Estimated by a model fitted to DFT

## hexagonal La2O3, As_O–Li_i
ML-estimated HSE06 results
remark: shallow levels aren't counted
transition level above valence band (0/-2): 5.09 eV

## w-AlN, C_Al–S_N
estimated HSE06 results
remark: shallow levels aren't counted
transition level above valence band (-1/-2): 4.34 eV

## monoclinic ZrO2 (P21/c), Re on Zr's site next to interstitial F
estimated HSE06 results
remark: shallow levels aren't counted
transition level above valence band (-1/-2): 4.91 eV

## orthorhombic HfO2 (Pca21, No. 29), Co_i–O_i
surrogate HSE06 results
remark: shallow levels aren't counted
transition level above valence band (+3/+2): 1.58 eV

## wurtzite GaN (P63mc), vacancy of N next to interstitial Be
surrogate HSE06 results
remark: shallow levels aren't counted
transition level above valence band (+3/+1): 1.56 eV

## zinc blende InP, F_P–Sn_In
ML-estimated HSE06 results
remark: shallow levels aren't counted
transition level above valence band (+1/0): 1.25 eV

## monoclinic ordered Hf0.5Zr0.5O2 (Pc, No. 7), Be_Hf–V_Zr, ordered alloy structure
surrogate HSE06 results
remark: shallow levels aren't counted
transition level above valence band (-4/-6): 2.44 eV

## alpha-Al2O3, S_O–Zn_Al
ML-predicted HSE06 results
remark: shallow levels aren't counted
transition level above valence band (+5/+3): 0.23 eV

## diamond-cubic Ge (Fd-3m), interstitial Fe next to interstitial Li
surrogate HSE06 results
remark: shallow levels aren't counted
transition level above valence band (+2/+1): 0.18 eV

## zinc-blende ZnSe (F-43m), interstitial Co next to interstitial N
surrogate HSE06 results
remark: shallow levels aren't counted
transition level above valence band (+2/+1): 0.09 eV

## 4H-SiC, Ge_C–Ni_i
ML-HSE06 results
remark: shallow levels aren't counted
transition level above valence band (+2/+1): 0.42 eV

## quartz-type GeO2, Mg_Ge–H_i
estimated HSE06 results
remark: shallow levels aren't counted
transition level above valence band (+1/0): 1.85 eV